These calculated values have been blurred a little, so none is exact

{"compound": "alpha-Al2O3", "system": "C_Al-Ca_Al pair", "method": "approximate HSE06", "fixed-charge binding energy for C_Al(+2) + Ca_Al(+1) → C_Al–Ca_Al(+3) [eV]": 0.95}
{"compound": "monoclinic HfO2", "space_group": "P21/c", "system": "Sr on Hf's site next to Ta on Hf's site", "method": "approximate HSE06", "pair binding energy (Sr_Hf(-1) + Ta_Hf(+1) → Sr_Hf–Ta_Hf(0)) [eV]": 0.69}
{"compound": "4H-SiC", "system": "nearest-neighbour pair of one B atom in place of a host C atom and a single Si atom replacing C", "method": "approximate HSE06", "binding energy (positive if they attract) (B_C(-1) + Si_C(0) → B_C–Si_C(-1)) [eV]": -0.32}